Within ML-r²SCAN, KV4Mo2As7 [P-3m1, No. 164] is found to have an estimated band gap of 0.0 eV.
Within ML-r²SCAN, Ni3Cu2Sn2 [C2/m, No. 12] is found to have an estimated band gap of 0.0 eV.
Within ML-r²SCAN, InTiVN2 [Cmcm, No. 63] is found to have an estimated band gap of 0.0 eV.
Co5Ge [P-62m, No. 189] was studied in ML-r²SCAN, where its estimated band gap equals 0.0 eV.